Machine-learning estimates, not calculations

Fm-3m ThO2 (111)/P3_121 BiPO4 (0001) junction; ML-predicted r²SCAN+rVV10; work of separation 1.03 J/m²
Sr (001)–ZnO (11−20) interface; ML-predicted r²SCAN+rVV10 (remark: this method failed a lab check: a work of adhesion's change between two substrates); work of separation 1.45 J/m²